# Properties predicted by machine learning for materials that may not exist (not simulated directly)

Q: What does ML-r²SCAN+rVV10 give for RbCo5S8 (space group C2/m)?
A: The single-crystal elastic constant C12 is 42 GPa.